* Ti3V5O16 (space group Cm): ML-r2SCAN+U shifted to the HSE06 gap direct absorption at 589 nm 0 per μm
* C$_{11}$Li$_{10}$I$_{2}$O$_{2}$Te$_{2}$ (space group P-1): ML-r2SCAN+rVV10 shifted to the HSE06 gap direct absorption at 589 nm 2 per μm
* LiCa4YIn2Se4S5 (space group Pm): ML-r2SCAN shifted to the HSE06 gap direct absorption at 589 nm 0 per μm
* magnesium tin bromide Mg$_{2}$SnBr$_{6}$ (space group P-31m): ML-r2SCAN+U+rVV10 shifted to the HSE06 gap direct absorption at 589 nm 0 per μm
* C6H6ErCl4N3 (space group Pmm2): ML-r2SCAN+rVV10 shifted to the HSE06 gap direct absorption at 589 nm 0 per μm
* As$_{2}$Te$_{2}$S$_{9}$ (space group Cc): ML-r2SCAN+rVV10 shifted to the HSE06 gap direct absorption at 589 nm 2 per μm
* CsLaGeS$_{3}$ (space group Pc): ML-r2SCAN+rVV10 shifted to the HSE06 gap direct absorption at 589 nm 2 per μm
* ordered Cs$_{0.5}$K$_{0.5}$TlI$_{2}$ (space group P2/m): ML-r2SCAN+rVV10 shifted to the HSE06 gap direct absorption at 589 nm 0 per μm
* TlYGeSe3 (space group P21/m): ML-r2SCAN+rVV10 shifted to the HSE06 gap direct absorption at 589 nm 6 per μm
* sodium aluminum sulfide Na$_{2}$Al$_{2}$S$_{5}$ (space group Pnma): ML-r2SCAN shifted to the HSE06 gap direct absorption at 589 nm 0 per μm
* Ca$_{5}$Ge$_{2}$Te$_{2}$ (space group Cmce): ML-r2SCAN+rVV10 shifted to the HSE06 gap direct absorption at 589 nm 17 per μm
* Au1 K3 Li3 Mg3 Po6 Rb1 (space group P-1): ML-r2SCAN shifted to the HSE06 gap + SOC direct absorption at 589 nm 7 per μm